1. orthorhombic CoNi₂Fe₂Ge (Cmcm): ML-DFT (r2SCAN) incompressibility 186 GPa
2. Al(110)/AgScSe₂(101̄0) interface: ML-r²SCAN+rVV10 with HSE06 band edges (remark: this method failed a lab check) ΦBn 0.60 eV
3. Nb2Mo2Al (R-3m), (10-14) surface: ML-RPBE RPBE Ead(CO) -2.02 eV
4. triclinic Cr₂Cu₂O₅(1 0 2̄) slab (P1̄): ML-r²SCAN+U γ_surf 1.26 J m-2
5. GaAs₀.₉₃₇₅P₀.₀₆₂₅/Si heterojunction on a (001) GaAs substrate: ML-HSE06+SOC (remark: this method failed a lab check) valence band lineup (GaAs₀.₉₃₇₅P₀.₀₆₂₅ measured from Si) 0.08 eV
6. tetragonal RbMg₄P₃ (P4/mmm): ML-hybrid DFT (HSE06) estimated Eg 2.04 eV
7. V12GaGeS2 (P31m): ML-DFT (r2SCAN) incompressibility 190 GPa
8. GaAs/Al₀.₂₅Ga₀.₇₅As heterojunction on a (001) Si₀.₅Ge₀.₅ substrate: ML-HSE06+SOC (remark: this method failed a lab check) valence band lineup (GaAs measured from Al₀.₂₅Ga₀.₇₅As) 0.15 eV
9. monoclinic NbSb (C2/c): ML-DFT (r2SCAN) shear modulus μ 66 GPa
10. Pd3Ni2Zn3 (Immm): ML-DFT (r2SCAN) ΔEf -0.33 eV per atom
11. La3Hf on amorphous HfO2: ML-DFT (r2SCAN) (remark: a learned potential made the glass; this method failed a lab check) effective work function of the metal on the dielectric 3.30 eV
12. SrHfO₃/Y₀.₅Bi₀.₅ScO₃ heterojunction on a (001) PbHf₀.₇₅Ti₀.₂₅O₃ substrate: an ML model of a dielectric-dependent hybrid+SOC (remark: this method failed a lab check) conduction band lineup (Y₀.₅Bi₀.₅ScO₃ measured from SrHfO₃) -0.99 eV
13. tetragonal HfNb₅Mo₆ (P4/mmm): ML-DFT (r2SCAN) plasma frequency 7.30 eV
14. Cu4Mg4CdO9 (Imm2): ML-hybrid DFT (HSE06) estimated Eg 2.96 eV
15. monoclinic CsTlZnF₄ (P2₁/m), absolute temperature 300 K: ML-DFT (r2SCAN) lattice contribution to thermal conductivity in the isotopically pure limit 0.54 W/(m·K)
16. Al0.25Ga0.75Sb/In0.25Al0.75Sb on In0.25Al0.75Sb(001): ML-HSE06+SOC (remark: this method failed a lab check) conduction band lineup (In₀.₂₅Al₀.₇₅Sb measured from Al₀.₂₅Ga₀.₇₅Sb) 0.54 eV
17. orthorhombic HgBeTe₂ (Pmn2₁), Hg on the Te site (Hg(Te)): ML-r²SCAN+rVV10 with HSE06 band edges (remark: further charges may be stable) (0/+) charge transition level above the VBM 0.42 eV
18. Ca4AlGaSb2Te4 (R-3m): ML-DFT (r2SCAN) shear modulus μ 22.9 GPa
19. trigonal Nb₃Fe₈Al (P3̄1m): ML-DFT (r2SCAN) plasma frequency 2.28 eV
20. orthorhombic Nb₂PS₁₀ (P2₁2₁2), I dopant on a S site (I(S)): ML-hybrid DFT (HSE06) (remark: further charges may be stable) (-/0) charge transition level above the VBM 1.09 eV
21. cubic Na₆ZnCl₈ (Fm3̄m): ML-DFT (r2SCAN) ΔEf -1.95 eV per atom
22. Ti3Ge (I-4), (100) surface: ML-DFT (r2SCAN) γ_surf 1.99 J m-2
23. CuZn3S4 (Pmn21), neutral Cu vacancy, Cu-rich: ML-DFT (r2SCAN) energy of formation 2.10 eV
24. orthorhombic Zn₅Te₂SeS₂ (Imm2): ML-r²SCAN+rVV10 directionally averaged lattice thermal conductivity κl at 300 K for a monoisotopic composition (Peierls–Boltzmann equation, r2SCAN) 10.5 W/(m·K)